a-Si:H (22 at.% H, density 1.936 g/cm³)
functional: ML-r²SCAN+rVV10
remark: a learned potential made the glass
elastic modulus (E): 72 GPa